A fitted model's guesses for materials that may not exist:

Formula & Symmetry & Theory & Result \\
\hline
(001)-oriented monoclinic MnZn3F8 surface & Cm & ML-RPBE & adsorption energy of H by RPBE 0.88 eV \\
(101)-oriented orthorhombic Lu3SbO7 surface & Cmcm & an ML model of the study of adsorption in HSE06 (starting from r2SCAN's structures) & adsorption energy of H by HSE06 -0.99 eV \\